Machine-learning estimates

* (110) LiMgAlP2 surface in F-43m, No. 216: ML-RPBE RPBE-calculated hydrogen adsorption energy ΔE_H* 0.54 eV
* molybdenum monoarsenide (MoAs) in Cmcm, No. 63, (111)-oriented surface: ML-BEEF-vdW, on RPBE's structures ΔE_ads of O* (DFT, BEEF-vdW) -0.44 eV
* Fe2C in Pnnm, (101) surface: an ML model of the study of adsorption in HSE06 (starting from r2SCAN's structures) CO adsorption energy (HSE06) -1.57 eV
* Zr3In3GaCu2Pd5 in P-6m2, (0001) surface: ML-RPBE RPBE-calculated hydrogen adsorption energy ΔE_H* -0.37 eV